Approximate values: calculated results with some random noise added.

The approximate HSE data give the association energy (neutral pair from neutral constituents, energy released on pairing) for a complex of a native O interstitial and Mg on the Zn site in InGaZnO4 (P2/m, long-range-ordered alloy) as -0.1 eV.
Q: What is the approximate r2SCAN (Ansatz, relaxing) GB segregation energy E_seg per defect for a Σ27(115) grain boundary in Cu with C in hole 1 and O for its roomy atom and its tight atom taken out? A: -1.07 eV.
If approximate r²SCAN is used for Sn in place of Al or In at the interface of In0.5Al0.5As on InP(001) (1.43×10¹⁴ per cm²), the resulting E(solute at interface) − E(solute in bulk InP) is about -0.20 eV.
Density functional theory with approximate HSE puts the association energy (neutral pair from neutral constituents, energy released on pairing) for As on N's site next to interstitial Be in wurtzite GaN (P63mc) (remark: the host may rearrange around As_N–Be_i(0)) at about 1.00 eV.
System: migration of the N(As)–V(As) pair in ordered In0.5Ga0.5As (P-4m2, ordered zinc-blende, +1 charge state); functional: approximate HSE; energy at the top of the highest solute-atom jump: about 2.77 eV.
Approximate HSE predicts the migration barrier along [0 0 1] for Zr(i) migration in GeO2 (P3121, α-quartz, +2 charge state) (remark: At the highest saddle the closed shell isn't the lowest electronic state) to be about 3.26 eV.
Evaluating the interface segregation energy E_seg with respect to bulk Si for Te_Ge or Te_Si at the Si0.5Ge0.5/Si(110) interface (1.19×10¹⁴/cm²) (remark: the alloy is an ordered stand-in) with approximate HSE gives about -0.11 eV.
With the approximate HSE06+SOC functional, the ΔEv (InP relative to In0.8125Ga0.1875As0.4375P0.5625) for InP/In0.8125Ga0.1875As0.4375P0.5625 on InP(001) works out to about -0.3 eV.
The entry for Y5Si3 on Si(001), with In segregated at the interface (remark: this method failed its lab check) records the approximate r2SCAN with HSE06 band edges EF − Ev at the interface as 0.72 eV.
With the approximate r²SCAN functional, the Em (3D) for Mo migration by the vacancy mechanism in Co (P63/mmc, hcp, on Co's site, paired with a vacancy of Co) works out to about 0.7 eV.
If approximate HSE is used for a complex of P on the Ge site and P on the Ge site in zinc-blende Si0.5Ge0.5 (long-range-ordered alloy) (remark: P_Ge–P_Ge can rearrange into a lower defect), the resulting trap level Et − Ev (2+/+) is about 1.11 eV.
Property: metastable trap depth Ec − Et (+/0); system: P on the Si site in Si2N2O (Cmc21); approximate HSE value: about 1.57 eV.
Density functional theory with approximate PBE0 puts the trap level Et − Ev (−/2−) for a complex of C on the N site and Be on the B site in h-BN at 3.79 eV.
The value we adopt for the approximate HSE association energy (n-type limit, EF = Ec, energy released on pairing) of a complex of a F interstitial and Fe on the Ga site in GaN (remark: Fe_Ga–F_i can rearrange into a lower defect; F_i can rearrange into a lower defect) is -0.19 eV.
In the approximate HSE description of the copper interstitial at the interface between In0.25Ga0.75N and the GaN(0001) substrate (2.85×10¹⁴/cm²), the E(solute at interface) − E(solute in bulk In0.25Ga0.75N) is 0.1 eV.
